Estimates, from a fitted model

Columns: ML-estimated melting point [K]; ML-estimated formation enthalpy [eV/atom]; ML-estimated Debye temperature θ_D [kelvins]; ML-estimated volume per atom [Å³]
Zr3Ge2: 2519 -0.92 380 19.4
TiLi8Se6: 1134 -1.35 296 19.1
K0.5Cs0.5Cl: 924 -2.28 176 35
Zn17Eu2 (R-3m): 1071 -0.26 320 16.7
K3CeBr6 (Fm-3m): 930 -2.11 150 38
Eu(HS)3: 729 -0.89 252 16.4
Ir2Gd2S7: 1707 -1.31 296 18.9
NbTi2S2Se2 (C2/m): 1659 -1.35 340 18.1
Cd2Ho: 1365 -0.38 219 24
Y2Hf: 1727 -0.05 226 29
CrH2O4: 474 -1.32 302 11.4
Li9InC3: 1047 -0.12 512 12.2
SnMg2Te2S2: 1149 -0.91 216 28
LuYb2Na: 889 -0.04 127 36
Pb2Li5: 913 -0.33 235 19.3
Ir2MnO4 (Fd-3m): 1943 -1.18 338 11.7